Machine-learning estimates, not calculations

Compound & System & Method & Result \\
\hline
α-Al2O3 & nearest-neighbor pair of nickel on the aluminum site and a Hf_Al substitution & ML-estimated HSE06 & binding energy, neutral complex from neutral partners 5.41 eV \\
wurtzite GaN & single S atom replacing N paired with Cl on the N sublattice at nearest-neighbour distance & surrogate HSE06 & binding energy in the neutral charge state 0 eV \\